Surrogate-model predictions

Within surrogate HSE06, the Ag_Mg-Cl_i pair in rock-salt MgO is found to have a binding energy of the neutral pair of 1.86 eV.

Within ML-predicted HSE06, a vanadium interstitial paired with a phosphorus dopant on a silicon site in quartz (silicon dioxide) [P3$_{2}$21, #154] (remark: shallow levels aren't counted) is found to have a transition level ε(-/2-) measured down from the CBM of 0.18 eV.

The 1NN complex of S occupying one O site with one Y atom in place of a host Zr atom in HfZrO4 [Pc] (an ordered alloy) was studied in ML-predicted HSE06, where its binding energy in the neutral charge state equals 1.28 eV.

Within estimated HSE06, In on Hf's site next to Y on Hf's site in ferroelectric orthorhombic HfO2 is found to have a binding energy of the pair in charge state 0 of 0.75 eV.

An extra Cr atom between lattice sites directly beside the V_Ce defect in fluorite CeO2 was studied in ML-estimated HSE06 (remark: shallow levels aren't counted), where its 0/-1 ionization level above the VBM equals 2.14 eV.

Ag on Zn's site next to P on Te's site in zinc-blende ZnTe was studied in ML-predicted HSE06 (remark: shallow levels aren't counted), where its transition level above valence band (-1/-2) equals 0.72 eV.

The F interstitial in the first coordination shell of an empty C lattice site in cubic diamond (C) was studied in surrogate HSE06, where its binding energy (attraction positive) for v_C(+2) + F_i(-1) → v_C–F_i(+1) equals 5.55 eV.

A complex of Ga substituting for Zr and Ba at a site normally held by Zr at nearest-neighbour separation in monoclinic ZrO2 [P21/c] was studied in surrogate HSE06 (remark: shallow levels aren't counted), where its 0/-1 ionization level above the VBM equals 0.84 eV.

Within ML-predicted HSE06, Be on Si's site next to interstitial N in 4H-SiC (remark: shallow levels aren't counted) is found to have a -1/-2 charge-state transition energy above the VBM of 2.58 eV.

The vanadium interstitial next to Sc substituting for Al in theta-aluminium oxide was studied in estimated HSE06, where its binding energy of the complex (positive if bound) for Sc_Al× + vanadium_i•• -> (Sc_Al–vanadium_i)•• equals 0.1 eV.

Within ML-estimated HSE06, As occupying one In site paired with Se occupying one P site at nearest-neighbour distance in cubic InP [F-43m] (remark: shallow levels aren't counted) is found to have a +2/+1 charge-state transition energy above the VBM of 0.02 eV.

Within ML-predicted HSE06, the nearest-neighbour pair of As on the S sublattice and C occupying one S site in bulk 2H-MoS2 is found to have an equilibrium binding energy at the valence band's top of 0.88 eV.

Within estimated HSE06, Ca occupying one Ge site directly beside Mg at a site normally held by Ge in rutile GeO2 [P42/mnm] (remark: shallow levels aren't counted) is found to have an energy of the -3/-4 transition below the conduction band bottom of 1.05 eV.

Nb on interstitial sites in the +1 charge state in BN [P63/mmc] (hexagonal) was studied in estimated HSE06, where its migration barrier equals 0.37 eV.

Within ML-HSE06, the Pd-on-Si substitution and Se on the Si sublattice on neighbouring sites in silicon is found to have a reaction energy gain for Pd_Si(0) + Se_Si(+2) → Pd_Si–Se_Si(+2) of 1.06 eV.

Li on the Y site paired with a Y vacancy [-5] in Y2O3 (bixbyite) was studied in estimated r2SCAN, where its long-range migration barrier equals 1.85 eV.

Within ML-HSE06, an interstitial Cr atom and a single C atom replacing O on neighbouring sites in beta-Ga2O3 [C2/m] (remark: shallow levels aren't counted) is found to have a ε(+4/+2) − E_V of 1.68 eV.

Cr migration by the interstitial mechanism in BeO [P63mc] (wurtzite, charge +2) was studied in ML-predicted r2SCAN, where its kinetic barrier to long-range diffusion equals 1.66 eV.

Within estimated HSE06, substitutional F on the O sublattice beside a Cd_La substitution in hexagonal La2O3 is found to have a charge-neutral pair binding energy of 4.64 eV.

The Ta_Zr-C_i complex in ZrSiO4 [I41/amd] was studied in ML-HSE06 (remark: shallow levels aren't counted), where its E(+1/0) − E_VBM equals 4 eV.

The Ge_Si substitutional defect in the first coordination shell of P at a site normally held by Si in beta-Si3N4 was studied in ML-estimated HSE06, where its pair binding energy (Ge_Si(0) + P_Si(-1) → Ge_Si–P_Si(-1)) equals 0.29 eV.

F in place of one Se atom next to a H interstitial in 2H-WSe2 [P63/mmc] was studied in ML-predicted HSE06, where its neutral binding energy equals 0.99 eV.

Within estimated HSE06, Ba on Si's site next to a vacancy of Si in orthorhombic Si2N2O (remark: shallow levels aren't counted) is found to have a ε(-5/-6) measured down from the conduction band edge of 1.5 eV.

Within ML-HSE06, a complex of a C atom at an interstitial site and interstitial Fe in CuAu-I ordered InGaAs2 [P-4m2] (an ordered alloy) (remark: shallow levels aren't counted) is found to have a transition level below conduction band (+1/0) of 0.09 eV.

The first-neighbour pair formed by Mo occupying one In site and substitutional Ag on the In site in bixbyite In2O3 was studied in ML-HSE06, where its energy lowering upon pairing, Ag_In(-2) + Mo_In(+3) → Ag_In–Mo_In(+1) equals 2.5 eV.

The As_N-Nb_Ga pair in alpha-GaN was studied in estimated HSE06, where its binding energy (positive if they attract) (As_N(0) + Nb_Ga(0) → As_N–Nb_Ga(0)) equals 0.45 eV.

The Zr-on-Al substitution directly beside one Na atom in place of a host Al atom in rhombohedral perovskite LaAlO3 was studied in ML-predicted HSE06 (remark: shallow levels aren't counted), where its +2/+1 level, VBM-referenced equals 0.25 eV.

Interstitial vanadium diffusion in CdTe (cadmium telluride) [F-43m] (zinc-blende, doubly positive) was studied in ML-estimated HSE06, where its migration barrier equals 1.01 eV.

Within ML-predicted HSE06, the 1NN complex of one Al atom in place of a host Si atom with the Ni_i defect in zircon-type HfSiO4 (remark: shallow levels aren't counted) is found to have a transition level for +1/0 relative to the VBM of 3.04 eV.

Within estimated HSE06, C occupying one Sn site directly beside Sr substituting for Sn in rutile SnO2 [P42/mnm] (remark: shallow levels aren't counted) is found to have a +2/+1 charge-state transition energy above the VBM of 0.17 eV.

B on As's site next to interstitial Cu in c-BAs was studied in ML-predicted HSE06 (remark: shallow levels aren't counted), where its transition level above valence band (0/-1) equals 0.39 eV.

Within ML-predicted HSE06, the Cr interstitial carrying total charge +2 in GaAs [F-43m] (zinc-blende) is found to have an activation energy for migration of 0.76 eV.